Estimates from a network trained on simulations for known or invented materials (not simulated directly)

formula & functional & remark & barrier height for electrons going from BaHf$_{0.25}$Ti$_{0.75}$O$_{3}$ to CaSnO$_{3}$ [eV] \\
\hline
BaHf$_{0.25}$Ti$_{0.75}$O$_{3}$/calcium stannate, (001) orientation, at the in-plane lattice constant of SrTiO$_{3}$ & an ML model of a dielectric-dependent hybrid + SOC & this method failed a lab check & 0.89 \\